rhombohedral TaGe3S8 (R-3m) / ML-r2SCAN+rVV10 / transverse sound velocity: 2.3 km/s
orthorhombic Y2Fe3Ga4 (Fmmm) / ML-r2SCAN / transverse sound velocity: 2.6 km/s